tetragonal TaNb₂Ag (P4₂/mmc); ML-DFT-r2SCAN; solar absorptance of an opaque sample: 34.0 %
tetragonal BeFeGa (P4/nmm); ML-DFT-r2SCAN; solar absorptance of an opaque sample: 41.4 %
tetragonal LaSc₂Zn₃In₃Cu₉ (P4mm); ML-DFT-r2SCAN; solar absorptance of an opaque sample: 35.1 %
rhombohedral Ta₃Cr₄Rh₆ (R3̄m); ML-DFT-r2SCAN; solar absorptance of an opaque sample: 37.3 %